ML-r²SCAN+rVV10 shifted to the HSE06 gap gives TlAgCd$_{2}$Br$_{6}$ (R3) a refractive index at 589 nm (across c) of 2.18. ML-r²SCAN predicts that GeRhTe (P2$_{1}$/c) (at a temperature of 300 K) has a median speed (heat carriers) of 2.59 km/s. ML-r²SCAN gives Co$_{2}$Rh (Pnma) a spin polarisation of current of 38 %. ML-r²SCAN gives MgFeRu$_{2}$C (P4/mmm) a lowest plasma frequency of 2.46 eV. ML-r²SCAN+rVV10 predicts that ScSb(100) (Fm-3m) on a Ga$_{2}$S$_{3}$(010) (Cc) substrate has an interface dipole of -0.44 eV. ML-r²SCAN gives K$_{2}$Ti(IO$_{3}$)$_{6}$ (R-3) (at a temperature of 300 K) a heat capacity weighted anharmonic linewidth percent of frequency of 3.50. ML-r²SCAN+rVV10 with HSE06 band edges predicts that F-43m GaSb(110) on Pnma GeSe(100) has a conduction offset (film less substrate) of -0.32 eV. ML-r²SCAN shifted to the HSE06 gap predicts that Dy2O2Se (P-3m1) has a refractive index at 589 nm (across c) of 2.31. ML-r²SCAN+rVV10 predicts that In(101) (I4/mmm) on a CuMnAs(110) (P4/nmm) substrate has a contact potential of -0.22 eV. ML-r²SCAN gives CuNi$_{2}$Ge$_{3}$Rh$_{3}$ (P6$_{3}$mc) a volume of 13.0 Å³ per atom. ML-r²SCAN+rVV10 gives Co3PdAs4 (P-42m) a largest atomic moment of 0.56 μB. ML-r²SCAN+U shifted to the HSE06 gap gives Sr$_{2}$Sn$_{3}$W$_{5}$F$_{30}$ (P-1) a refractive index at long wavelengths of 1.67.